Surrogate-model predictions

{"compound": "silica(101) [P4₁2₁2]/SrCaSi(001) interface", "method": "ML-r2SCAN+rVV10", "work of separation per unit area [J/m²]": 3}
{"compound": "iron diselenide (101)/tetragonal germanium dioxide (110) interface", "method": "ML-r2SCAN+rVV10", "work of separation per unit area [J/m²]": 0.4}
{"compound": "thallium(101̄1)/platinum disulfide (0001) interface", "method": "ML-r2SCAN+rVV10", "remark": "this method failed a lab check: work of separation", "work of separation per unit area [J/m²]": 0.6}
{"compound": "titanium aluminide (101)/beryllium(101̄0) interface", "method": "ML-r2SCAN+rVV10", "work of separation per unit area [J/m²]": 3.4}
{"compound": "lithium(110)/vanadium dihydride (111) interface", "method": "ML-r2SCAN+rVV10", "work of separation per unit area [J/m²]": 1.4}
{"compound": "cubic carbon(111)/chromium germanium telluride (0001) interface", "method": "ML-r2SCAN+rVV10", "work of separation per unit area [J/m²]": 1.9}
{"compound": "Fm-3m TiN(100) on Pm-3m BaNbO3(110)", "method": "ML-r2SCAN+rVV10", "work of separation per unit area [J/m²]": 1.2}
{"compound": "copper disulfide (110)/nickel germanide (101) interface", "method": "ML-r2SCAN+rVV10", "work of separation per unit area [J/m²]": 1.7}
{"compound": "trigonal germanium dioxide (011̄1)/osmium monosilicide (100) interface", "method": "ML-r2SCAN+rVV10", "work of separation per unit area [J/m²]": 2.5}
{"compound": "rubidium calcium fluoride (110)/copper indium telluride (110) interface", "method": "ML-r2SCAN+rVV10", "work of separation per unit area [J/m²]": 0.6}
{"compound": "aluminum tetraoxycarbide (010)/InPS₄(100) interface", "method": "ML-r2SCAN+rVV10", "work of separation per unit area [J/m²]": 1.3}
{"compound": "Zr₂Se(010)/t-HfO₂(101) interface", "method": "ML-r2SCAN+rVV10", "remark": "this method failed a lab check: work of separation", "work of separation per unit area [J/m²]": 2.1}
{"compound": "Ti₅Te₄(110)/Pt₂Ge₃(100) interface", "method": "ML-r2SCAN+rVV10", "work of separation per unit area [J/m²]": 1.5}
{"compound": "Pd₅B₂(100)/TbMg(110) interface", "method": "ML-r2SCAN+rVV10", "work of separation per unit area [J/m²]": 3.3}
{"compound": "niobium disilicide (0001)/diyttrium carbide (0001) interface", "method": "ML-r2SCAN+rVV10", "work of separation per unit area [J/m²]": 2.9}
{"compound": "tungsten carbide (101̄0)/Ti₃AlC(110) interface", "method": "ML-r2SCAN+rVV10", "work of separation per unit area [J/m²]": 5.4}
{"compound": "platinum(100)/Pt₂Ge₃(100) interface", "method": "ML-r2SCAN+rVV10", "work of separation per unit area [J/m²]": 4.1}
{"compound": "rubidium calcium fluoride (100)/Cu₂CdSiTe₄(001) interface", "method": "ML-r2SCAN+rVV10", "work of separation per unit area [J/m²]": 0.3}
{"compound": "P-3m1 MgBe2N2(10-11) on Fd-3m C(100)", "method": "ML-r2SCAN+rVV10", "work of separation per unit area [J/m²]": 2.1}
{"compound": "lithium(110)/MgMoN₂(101̄2) interface", "method": "ML-r2SCAN+rVV10", "remark": "this method failed a lab check: work of separation", "work of separation per unit area [J/m²]": 2.2}
{"compound": "barium tungstate (001)/barium hydride (100) interface", "method": "ML-r2SCAN+rVV10", "work of separation per unit area [J/m²]": 0.8}
{"compound": "Fm-3m Co2MnGe(110) on P-4m2 InGaP2(112) [zincblende (110)]", "method": "ML-r2SCAN+rVV10", "remark": "this method failed a lab check: work of separation", "work of separation per unit area [J/m²]": 2.3}
{"compound": "manganese sulfide (100)/La₃TaO₇(001) interface", "method": "ML-r2SCAN+rVV10", "work of separation per unit area [J/m²]": 1.3}
{"compound": "rhodium silicide (110)/thallium(0001) interface", "method": "ML-r2SCAN+rVV10", "remark": "this method has passed no lab check, and failed one on pairs that react", "interface separation energy [J/m²]": 1.4}
{"compound": "actinium dihydride (110)/Cu₂CdGeTe₄(001) interface", "method": "ML-r2SCAN+rVV10", "remark": "this method failed a lab check: work of separation", "work of separation per unit area [J/m²]": 1.6}
{"compound": "sodium oxide (111)/ruthenium aluminide (110) interface", "method": "ML-r2SCAN+rVV10", "remark": "this method failed a lab check: a work of adhesion's change between two substrates", "interface separation energy [J/m²]": 0.6}
{"compound": "iron platinum (101)/molybdenum mononitride (101̄0) interface", "method": "ML-r2SCAN+rVV10", "work of separation per unit area [J/m²]": 2.9}
{"compound": "Nb₃B₄(001)/TbMg(110) interface", "method": "ML-r2SCAN+rVV10", "work of separation per unit area [J/m²]": 2.9}
{"compound": "P63/mmc Sm(0001) on P42/mnm MgF2(101)", "method": "ML-r2SCAN+rVV10", "remark": "this method failed a lab check: work of separation", "work of separation per unit area [J/m²]": 0.7}
{"compound": "iron(100)/iridium(100) interface", "method": "ML-r2SCAN+rVV10", "work of separation per unit area [J/m²]": 5.3}
{"compound": "Ba₃SnO(110)/vanadium(110) interface", "method": "ML-r2SCAN+rVV10", "work of separation per unit area [J/m²]": 1}
{"compound": "tellurium trioxide (011̄2)/potassium peroxide (111) interface", "method": "ML-r2SCAN+rVV10", "work of separation per unit area [J/m²]": 1.5}